Approximate values from a learned model for possibly hypothetical materials.

compound & space group & case & functional & work function [eV] \\
\hline
CaC$_{6}$ & P6/mmm, No. 191 & (21$\bar{3}$1) slab & ML-r²SCAN+D4 & 3.0 \\